Within ML-r²SCAN, amorphous Fe66B20Ni14 (remark: a learned potential made the glass) is found to have a formation energy of 0.02 eV/atom.
GaTmV3Se8 (R3m) was studied in ML-HSE06 (remark: 4f levels left out), where its predicted electronic band gap equals 0.91 eV.